VPtSbS6 in P-1 by ML-r²SCAN+rVV10 → ΔEf -0.54 eV/atom
PbO-doped GeO2 glass (17 mol% PbO) by ML-r²SCAN+rVV10 (remark: a learned potential made the glass) → mass density 4.69 g/cc
double-layer TaNiTe2 by ML-r²SCAN+rVV10 (remark: this method failed a lab check) → work of separation 0.372 J m⁻²
Co79P14Zr7 glass by ML-r2SCAN meta-GGA (remark: a learned potential made the glass; the modulus is about 15% above a fully relaxed glass's) → elastic modulus (E) 156 GPa
GaTe monolayer/In(101) interface by ML-r²SCAN+rVV10 with HSE06 band edges (remark: this method failed a lab check) → n-SBH 0.41 eV
La2O3-P2O5-Al2O3 glass (26 mol% P2O5 and 26 mol% Al2O3, balance La2O3) by ML-r2SCAN meta-GGA (remark: a learned potential made the glass) → static dielectric constant 14.4
P63/mmc PdTe(0001) on Immm K2PtS2(011) by ML-r²SCAN+rVV10 with HSE06 band edges (remark: this method failed a lab check) → n-SBH 1.54 eV
Li10N3I in P-6m2 by ML-r2SCAN meta-GGA → estimated energy gap 2.10 eV
MoTa2O7 in P1 by ML-r²SCAN+U (remark: without LO-TO splitting) → ω_max(Γ) 902 cm^-1
(131)-oriented IrFe2Si3 surface in C2221 by ML-r2SCAN meta-GGA → surface energy per unit area 1.80 J m⁻²
ScNdTe6 in C2/m by ML-r²SCAN+rVV10 → ΔEf -0.96 eV/atom
Bi5Ga3Se12 in P1 by ML-HSE06 hybrid DFT → ΔEf -0.49 eV/atom
TlKBr4 in I-4m2 by ML-r2SCAN meta-GGA → electronic contribution to the dielectric constant from r2SCAN 3.55
Pt2Al5Se2 in R-3m by ML-r2SCAN meta-GGA → estimated energy gap 0.00 eV
Al3GaAs4 in P-43m, Si on As's site by ML-HSE06 hybrid DFT (remark: further charges may be stable) → (0/−) defect level above the top of the valence band 0.21 eV
Se54In29Te17 glass by ML-r²SCAN with HSE06's shift (remark: a learned potential made the glass; this method failed a lab check) → estimated optical band gap Eg from the Tauc plot 1.09 eV
(0001)-oriented Bi7Ga5In21Se21 surface in P63/mmc by ML-r2SCAN meta-GGA → surface energy per unit area 0.29 J m⁻²
CdSiP2 in I-42d, Y_Cd defect by ML-HSE06 hybrid DFT (remark: further charges may be stable) → (+/0) defect level above the top of the valence band 1.91 eV
β-Al1.25In0.25Ga0.5O3/β-(AlxGa1−x)2O3 (x = 0.25) grown on β-Al0.75Ga1.25O3(001) by an ML model of a dielectric-dependent hybrid + SOC (remark: this method failed a lab check) → valence band discontinuity ΔEv (positive if higher in β-Al1.25In0.25Ga0.5O3) -0.18 eV
V2Li4O7 in P212121 by ML-r2SCAN meta-GGA → me* 24.5 mₑ
RhYCaGe2 in C2/m by ML-r2SCAN meta-GGA → bulk modulus B 82 GPa
BeCo contact to 3C-SiC(100) by ML-r²SCAN with HSE06 band edges (remark: this method failed a lab check) → n-SBH 0.44 eV
Nb2Ba5O10 in Amm2 by ML-r2SCAN meta-GGA → electronic dielectric constant 4.03
F-43m NiMnSb(111)/P2/c YTaO4(001) interface by ML-r²SCAN+rVV10 with HSE06 band edges (remark: this method failed a lab check) → n-SBH 1.05 eV
C2/c VS4(11-1) on top of R-3m LiCoO2(0001) by ML-r²SCAN+rVV10 with HSE06 band edges → valence band discontinuity ΔEv (positive if higher in VS4) 0.17 eV
Tl2Ta2O9P2 in P21/c by ML-r2SCAN meta-GGA → shear modulus G 28.5 GPa
Fm-3m PtIn2(111)/Immm Sr2PdO3(001) interface by ML-r²SCAN+rVV10 with HSE06 band edges (remark: this method failed a lab check) → n-SBH 0.46 eV
Zr0.6Si0.4O1.71N0.19 in contact with SiGe by ML-r²SCAN with hybrid band edges (remark: a learned potential made the glass; this method failed a lab check) → conduction band discontinuity ΔEc (positive if higher in Zr0.6Si0.4O1.71N0.19) 1.81 eV
Al5Ru6Fe in Imma by ML-r2SCAN meta-GGA → intraband plasma frequency 3.56 eV
TeO2-B2O3-SiO2-Ga2O3 glass (24.7 mol% SiO2, 17.5 mol% B2O3 and 12.3 mol% Ga2O3, balance TeO2) by ML-r²SCAN+rVV10 (remark: a learned potential made the glass) → elastic modulus (E) 48.4 GPa
(210)-oriented PbSe surface in Pnma, from the bulk band edges by ML-HSE06 hybrid DFT → ionization potential 5.08 eV
(110)-oriented RuNa4N3 surface in Cc by ML-r2SCAN meta-GGA → surface energy per unit area 0.44 J m⁻²